Estimates from a network trained on simulations for known or invented materials

Calculations on a-Si0.88Sr0.12O1.144N0.49 with ML-DFT-r2SCAN (remark: a learned potential made the glass) yield a low-frequency dielectric constant of 6.52.

Calculations on the (001) face of Co4AuGa5 in P4/mmm, No. 123 with ML-RPBE yield an O adsorption energy (RPBE) of 1.39 eV.

With ML-HSE06 + spin-orbit coupling, we obtain for the junction between Si1−xGex (x = 0.28125) and AlP1−xSbx (x = 0.1875) on a (110) In0.1875Al0.1875Ga0.625As substrate (remark: this method failed a lab check) a conduction band offset E_c(AlP0.8125Sb0.1875) − E_c(Si0.71875Ge0.28125) of 0.19 eV.

With ML-DFT-HSE06, we obtain for oxygen-site nitrogen in V2SeO8 in Cm, No. 8 (remark: further charges may be stable) a (0/1-) CTL above the VBM of 2.10 eV.

Calculations on indium-site bismuth in spinel AgIn5S8 with ML-DD-RSH-CAM (remark: further charges may be stable) yield a (1+/0) CTL above the VBM of 0.61 eV.

Calculations on SrAu2Sb2 in P4/nmm, No. 129 with ML-DFT-r2SCAN yield an intrinsic resistivity at 300 K of 39.3 μΩ cm.

With ML-HSE06 + spin-orbit coupling, we obtain for GaAs0.3125Sb0.6875/In0.875Al0.125As0.375P0.625 on InP(001) (remark: this method failed a lab check) a valence band offset E_v(GaAs0.3125Sb0.6875) − E_v(In0.875Al0.125As0.375P0.625) of 0.87 eV.

With ML-r2SCAN+rVV10 with HSE06 band edges, we obtain for TiN(100) on top of ZnCl2(010) (remark: this method failed a lab check) an n-type Schottky barrier height of 1.24 eV.